Ni3(AsO4)2 [P21/c]; ML-r²SCAN+U; C44: 68.7 GPa
F2Mg3O2 [P21/c, No. 14]; ML-r²SCAN; density ρ: 3.31 g/cm³
trigonal SiO2 (01-11)/tetragonal BaTiO3 (110); ML-r²SCAN+rVV10 with HSE06 band edges; conduction-band edge of SiO2 above that of BaTiO3: 3.30 eV
MgCu2Zn [Fm-3m]; ML-r²SCAN; S-wave velocity V_S: 2.45 km/s
GeHgLi2MgS5 [P-1, No. 2]; ML-r²SCAN; phonon free energy at 200 K: 22.1 meV atom⁻¹
V3YZn [I4mm, No. 107]; ML-r²SCAN; V/N: 17.6 Å³ per atom
MgN2Sr2 [P21, No. 4]; ML-GW (G0W0 from r²SCAN); predicted minimum direct band gap with spin-orbit coupling: 2.18 eV
Ba2Mg6NiP6O24 [P-1]; ML-r²SCAN; electron m* (∥ c): 26.8 m_0
C8H8O3Se [P21/c, No. 14]; ML-r²SCAN; E_g (r2SCAN, no SOC): 3.12 eV
GaGeRe [I4mm, No. 107]; ML-r²SCAN; energy offset of the second conduction band from the first: 1.48 eV
bismuth dioxide [Pna21, No. 33]; ML-r²SCAN+rVV10; B: 76 GPa
Ge2MgY2 [P4/mbm, No. 127]; ML-r²SCAN; V/N: 22.3 Å³ per atom